Estimated by a model fitted to DFT

wurtzite gallium nitride [P6$_{3}$mc], scandium–iron defect pair ($\mathrm{Sc_{Ga}}$–$\mathrm{Fe_{i}}$) by estimated HSE06 hybrid DFT (remark: shallow levels aren't counted) → transition level ε(2+/3+) measured from the VBM 0.15 eV
4H-SiC [P63mc], Mo on Si's site next to O on C's site by estimated HSE06 hybrid DFT (remark: shallow levels aren't counted) → transition level ε(+/2+) measured from the VBM 1.41 eV
m-hafnium oxide, silver–nitrogen defect pair ($\mathrm{Ag_{Hf}}$–$\mathrm{N_{O}}$) by estimated HSE06 hybrid DFT → association energy (energy cost of separating the pair) for ($\mathrm{Ag_{Hf}}$–$\mathrm{N_{O}}$)′′ formed from $\mathrm{Ag_{Hf}}$′ + $\mathrm{N_{O}}$′ 1.32 eV
sapphire (alumina), hafnium–sodium defect pair ($\mathrm{Hf_{Al}}$–$\mathrm{Na_{Al}}$) by ML-estimated HSE06 hybrid DFT (remark: shallow levels aren't counted) → transition level ε(0/+) measured from the VBM 0.9 eV
cubic zinc selenide [F$\bar{4}$3m], diffusion of the $\mathrm{Ni_{Zn}}$-$\mathrm{V_{Zn}}$ complex, zinc-blende, neutral charge state by ML-r2SCAN meta-GGA → migration barrier 1.47 eV
orthorhombic disilicon dinitride oxide [Cmc2$_{1}$], scandium–beryllium defect pair ($\mathrm{Sc_{Si}}$–$\mathrm{Be_{i}}$) by surrogate HSE06 hybrid DFT (remark: shallow levels aren't counted) → transition level ε(-/+) measured from the VBM 4.75 eV
HfZrO4 [Pc], Hf on Zr's site next to N on O's site, an ordered alloy by ML-estimated HSE06 hybrid DFT (remark: shallow levels aren't counted) → transition level ε(+/2+) measured down from the CBM 3.82 eV
α-germanium, iron–potassium defect pair ($\mathrm{Fe_{i}}$–$\mathrm{K_{i}}$) by estimated HSE06 hybrid DFT (remark: shallow levels aren't counted) → transition level ε(+/2+) measured from the VBM 0.21 eV
wurtzite BeO [P63mc], interstitial Li next to interstitial Ni by ML-HSE06 hybrid DFT (remark: shallow levels aren't counted) → transition level ε(3-/-) measured down from the CBM 0.22 eV
beta-Ga2O3 [C2/m], S on O's site next to Si on O's site by ML-predicted HSE06 hybrid DFT (remark: shallow levels aren't counted) → transition level ε(4+/6+) measured from the VBM 1.03 eV
wurtzite AlN [P63mc], Na on Al's site next to a vacancy of Al by ML-predicted HSE06 hybrid DFT (remark: shallow levels aren't counted) → transition level ε(0/+) measured from the VBM 1.22 eV
rhombohedral LaAlO3 [R-3c], N on O's site next to W on La's site by ML-HSE06 hybrid DFT (remark: shallow levels aren't counted) → transition level ε(2+/4+) measured from the VBM 1.04 eV
cubic Y2O3 [Ia-3], P on Y's site next to W on Y's site by ML-estimated HSE06 hybrid DFT (remark: shallow levels aren't counted) → transition level ε(4+/5+) measured from the VBM 1.79 eV
rutile SnO2 [P42/mnm], P on O's site next to Y on Sn's site by estimated HSE06 hybrid DFT → association energy (energy cost of separating the pair) for ($\mathrm{P_{O}}$–$\mathrm{Y_{Sn}}$)$^{••}$ formed from $\mathrm{P_{O}}^{•••}$ + $\mathrm{Y_{Sn}}$′ 1.88 eV
tetragonal hafnium silicate [I4$_{1}$/amd], boron–chlorine defect pair ($\mathrm{B_{Si}}$–$\mathrm{Cl_{O}}$) by ML-HSE06 hybrid DFT → association energy (energy cost of separating the pair) for n-type limit, E$_{F}$ = E$_{c}$ 0.28 eV
hexagonal cobalt [P6$_{3}$/mmc], vacancy-mediated vanadium diffusion on the cobalt sublattice, hcp by ML-estimated r2SCAN meta-GGA → migration barrier 0.8 eV
rock-salt magnesium oxide, phosphorus–hydrogen defect pair ($\mathrm{P_{Mg}}$–$\mathrm{H_{i}}$) by ML-HSE06 hybrid DFT (remark: shallow levels aren't counted) → transition level ε(2-/-) measured from the VBM 5.77 eV
In2O3 [Ia-3], W migration by the interstitial mechanism, bixbyite, charge +2 by surrogate HSE06 hybrid DFT → migration barrier 1.65 eV
c-boron nitride, fluorine–hydrogen defect pair ($\mathrm{F_{i}}$–$\mathrm{H_{i}}$) by ML-HSE06 hybrid DFT → association energy (energy cost of separating the pair) for ($\mathrm{F_{i}}$–$\mathrm{H_{i}}$)′′ formed from $\mathrm{F_{i}}$′ + $\mathrm{H_{i}}$′ -0.1 eV
rutile germanium dioxide, tantalum–nickel defect pair ($\mathrm{Ta_{Ge}}$–$\mathrm{Ni_{i}}$) by estimated HSE06 hybrid DFT → association energy (energy cost of separating the pair) for neutral pair from neutral constituents 0.24 eV
m-zirconia, carbon–indium defect pair ($\mathrm{C_{Zr}}$–$\mathrm{In_{Zr}}$) by ML-predicted HSE06 hybrid DFT (remark: shallow levels aren't counted) → transition level ε(-/0) measured from the VBM 1.1 eV
zinc-blende GaAs [F-43m], Be on Ga's site next to Re on Ga's site by estimated HSE06 hybrid DFT → association energy (energy cost of separating the pair) for ($\mathrm{Be_{Ga}}$–$\mathrm{Re_{Ga}}$)′ formed from $\mathrm{Be_{Ga}}$′ + $\mathrm{Re_{Ga}}^{×}$ 0.03 eV
rutile TiO2 [P42/mnm], B on Ti's site next to Cl on O's site by ML-estimated HSE06 hybrid DFT → association energy (energy cost of separating the pair) for ($\mathrm{B_{Ti}}$–$\mathrm{Cl_{O}}$)$^{••}$ formed from $\mathrm{B_{Ti}}$′ + $\mathrm{Cl_{O}}^{•••}$ 1.39 eV
zinc-blende gallium phosphide [F$\bar{4}$3m], lanthanum–zinc defect pair ($\mathrm{La_{Ga}}$–$\mathrm{Zn_{Ga}}$) by ML-estimated HSE06 hybrid DFT → association energy (energy cost of separating the pair) for ($\mathrm{La_{Ga}}$–$\mathrm{Zn_{Ga}}$)$^{×}$ formed from $\mathrm{La_{Ga}}^{×}$ + $\mathrm{Zn_{Ga}}$′ + h⁺ 0.2 eV
α-quartz silica, niobium–sulfur defect pair ($\mathrm{Nb_{Si}}$–$\mathrm{S_{O}}$) by surrogate HSE06 hybrid DFT (remark: shallow levels aren't counted) → transition level ε(2+/3+) measured from the VBM 0.34 eV
CaF2 [Fm-3m], Lu on Ca's site next to Nb on Ca's site by ML-estimated HSE06 hybrid DFT → association energy (energy cost of separating the pair) for ($\mathrm{Lu_{Ca}}$–$\mathrm{Nb_{Ca}}$)′ formed from $\mathrm{Lu_{Ca}}^{×}$ + $\mathrm{Nb_{Ca}}$′ 0.99 eV
cubic YAG [Ia$\bar{3}$d], diffusion of interstitial tantalum, garnet, 5+ charge state by estimated HSE06 hybrid DFT → migration barrier 1.72 eV
monoclinic IGZO [P2/m], magnesium–strontium defect pair ($\mathrm{Mg_{In}}$–$\mathrm{Sr_{In}}$), an ordered alloy by ML-estimated HSE06 hybrid DFT → association energy (energy cost of separating the pair) for ($\mathrm{Mg_{In}}$–$\mathrm{Sr_{In}}$)$^{•}$ formed from $\mathrm{Mg_{In}}^{×}$ + $\mathrm{Sr_{In}}^{•}$ 0.71 eV
orthorhombic yttrium fluoride [Pnma], diffusion of interstitial platinum, orthorhombic, neutral charge state by surrogate r2SCAN meta-GGA → migration barrier 1.16 eV
2H-MoS2 [P63/mmc], Cl on S's site next to interstitial vanadium (V, which isn't a vacancy) by ML-HSE06 hybrid DFT (remark: shallow levels aren't counted) → transition level ε(+/2+) measured down from the CBM 0.87 eV
cubic aluminum arsenide [F$\bar{4}$3m], diffusion of interstitial molybdenum, zinc-blende, neutral charge state by ML-estimated r2SCAN meta-GGA → migration barrier 1.52 eV
A-lanthanum oxide, phosphorus–cobalt defect pair ($\mathrm{P_{O}}$–$\mathrm{Co_{i}}$) by ML-HSE06 hybrid DFT → association energy (energy cost of separating the pair) for neutral pair from neutral constituents 2.08 eV